Surrogate-model predictions (not first-principles results):

K2MoO4 (Pnma); ML-r²SCAN; transverse speed of sound 2.00 km s⁻¹
Zn₄Nb₉Ca₃Sb₃S₂ (No. 164); ML-r²SCAN; transverse speed of sound 2.75 km s⁻¹
intermetallic CaY₃Ga₂ (No. 26); ML-r²SCAN; transverse speed of sound 2.49 km s⁻¹
Re₂B₂₅ (rhenium boride) (No. 118); ML-r²SCAN; transverse speed of sound 6.26 km s⁻¹
intermetallic PtMgZn₃Sn₂ (No. 194); ML-r²SCAN; transverse speed of sound 1.84 km s⁻¹
intermetallic ScZnPtIn (No. 36); ML-r²SCAN; transverse speed of sound 1.87 km s⁻¹
Sr6Bi3Pd3RhN2 (C2/m); ML-r²SCAN; transverse speed of sound 1.88 km s⁻¹
YPd₂Ge (yttrium palladium germanide) (No. 194); ML-r²SCAN; transverse speed of sound 2.34 km s⁻¹
LiCeB12 (Pmma); ML-r²SCAN; transverse speed of sound 5.91 km s⁻¹
intermetallic BaIr₂Ga₉ (No. 12); ML-r²SCAN; transverse speed of sound 2.45 km s⁻¹
CaUF₆ (calcium uranium fluoride) (No. 225); ML-r2SCAN+U; transverse speed of sound 2.43 km s⁻¹
Ga₂TeS₂ (No. 9); ML-r2SCAN+rVV10; transverse speed of sound 2.28 km s⁻¹